iridium in #225, isolated Cr impurity by ML-DFT-r2SCAN → E_sol relative to the pure solute element -0.88 eV
RbCO2N4 in #15 by ML-DFT-r2SCAN → static k value 5.16
gold in #139, isolated Sc impurity by ML-DFT-r2SCAN → E_sol relative to the pure solute element -2.55 eV
AgMoSc2 in #123, (103) surface plane by ML-DFT-r2SCAN → surface energy σ 1.44 J m-2
nickel(110)–monolayer bismuth oxybromide interface by ML-r²SCAN+rVV10 → Wad (unrelaxed) 0.77 J m-2
double-layer BiS2 by ML-r²SCAN+rVV10 (remark: this method failed a lab check) → work of separation 0.374 J m-2
Ga2IrSc6 in #71, (112) surface plane by ML-RPBE → energy of hydrogen adsorption with the revised Perdew–Burke–Ernzerhof (RPBE) functional -1.04 eV
Pt6LiGe2 in #136, (301) surface plane by ML-RPBE → energy of hydrogen adsorption with the revised Perdew–Burke–Ernzerhof (RPBE) functional -0.53 eV
Cs8TeSe3 in #6 by ML-G0W0 with spin-orbit coupling → estimated band gap Eg 3.27 eV
Pb3NiZr5 in #10 by ML-DFT-r2SCAN → estimated band gap Eg 0.00 eV
Al3NiCa2 in #194, (0001) surface plane by ML-DFT-r2SCAN → E_vac − EF 2.46 eV
Zr-doped Ru at 750 K by ML-DFT-r2SCAN → free energy of grain boundary segregation -0.62 eV
SnZn5Mg14Ca3 in #123 by ML-DFT-r2SCAN → plasma frequency ωp 4.59 eV
Sn3CaTe4 in #160, (11-20) surface plane by ML-DFT-r2SCAN → VBM depth below vacuum 4.53 eV
TiHf2ScN4 in #65 by ML-DFT-r2SCAN → estimated band gap Eg 0.00 eV
calcium(001) deposited on rock salt-structured hafnium carbide (001) by ML-r²SCAN+rVV10 (remark: this method failed a lab check) → work of separation 1.38 J m-2